# Neural-network predictions for possibly hypothetical materials

Calculations on AsGe<sub>2</sub>N<sub>6</sub>PTl<sub>2</sub> (space group Ama2) with ML-r²SCAN yield an electron band mass of 0.62 m_0.

With ML-HSE, we obtain for GaLiO<sub>8</sub>W<sub>2</sub> (space group P2/c) a formation energy per atom of -2.13 eV per atom.

With ML-r²SCAN, we obtain for C<sub>2</sub>S<sub>2</sub>Sc<sub>3</sub>Zr (space group P3m1) a plasma energy ħω_p of 2.87 eV.

With ML-r²SCAN+U, we obtain for nickel(II) metavanadate (NiV<sub>2</sub>O<sub>6</sub>) (space group C2/c) a rigidity modulus of 32.5 GPa.

With ML-r²SCAN+rVV10 with HSE06 band edges, we obtain for Pnma Ni2Si(101) on Fd-3m C(111) (remark: this method failed a lab check) an electron Schottky barrier of 4.43 eV.

With an ML model of a learned potential, we obtain for amorphous Si<sub>0.68</sub>Ta<sub>0.32</sub>O<sub>1.49</sub>N<sub>0.45</sub> a specific mass of 4.13 g cm⁻³.

With ML-r²SCAN+rVV10, we obtain for Ba<sub>8</sub>ISb<sub>5</sub> (space group I-4) an electron band mass of 0.68 m_0.

With ML-r²SCAN+U+rVV10, we obtain for Cl<sub>6</sub>LiMoNa (space group P-31c) a formation energy per atom of -1.52 eV per atom.

Calculations on a cobalt-on-copper substitution in AsCaCu (space group P6<sub>3</sub>/mmc) with ML-r²SCAN with HSE06 band edges (remark: further charges may be stable) yield a charge-state transition level (0/1-) referenced to the VBM of 0.27 eV.

With ML-r²SCAN+rVV10 with HSE06 band edges, we obtain for F on Te's site in KLaTe2 (space group R-3m) (in the growth that favours it most) (remark: further charges may be stable) a formation energy with the Fermi level at midgap of 0.40 eV.

With ML-r²SCAN, we obtain for AuCaGeLa (space group F-43m) a formation energy per atom of -0.85 eV per atom.

With ML-r²SCAN+U, we obtain for CaCoF<sub>6</sub>Tl<sub>2</sub> (space group R-3m) an electron band mass of 1.49 m_0.

Calculations on a hydrogen monovacancy in potassium methanoate (KHCO<sub>2</sub>) (space group Pnna) with ML-HSE (remark: further charges may be stable) yield a charge-state transition level (0/1-) referenced to the VBM of 4.55 eV.

Calculations on the (010) face of C<sub>2</sub>H<sub>7</sub>LaO<sub>8</sub>S (space group P-1) (from the bulk band edges) with ML-r²SCAN+rVV10 yield a valence band maximum below the vacuum level of 7.15 eV.

Calculations on SrCuBi2Au (space group I4/mmm) with ML-r²SCAN+rVV10 yield an estimated bandgap of 0.00 eV.

Calculations on Cu<sub>3</sub>Pt<sub>4</sub>Y (space group R-3m) with ML-r²SCAN yield a plasma energy ħω_p of 4.13 eV.